ML-r²SCAN with HSE06 band edges gives a native Ba interstitial (Ba_i) in BaZnSe2O8 (R-3, rhombohedral) (at the chemical potential limit most favorable to the defect) (remark: further charges may be stable) a formation energy with Fermi level in mid gap of 4.07 eV.

ML-r²SCAN+rVV10 predicts that Zn3CdP8 (C2, monoclinic) has a mean electron effective mass of 0.49 electron masses.

ML-r²SCAN+rVV10 predicts that TmTl(111) on top of LaOS(111) (remark: this method failed a lab check) has a work of separation of 2.60 J/m².

an ML model of a dielectric-dependent hybrid + spin-orbit coupling gives the SrHfO3/BaTiO3 interface, pseudomorphic on GdScO3(001) (remark: this method failed a lab check) an electron barrier from the first layer into the second of -2.38 eV.